Within ML-r²SCAN+rVV10 on a learned potential's paths, migration of the Zn interstitial in Zn₂(MoO₃)Br₂ in Pccn, no. 56 (ion charge: 2, path: the easiest) is found to have a migration barrier of 0.6 eV.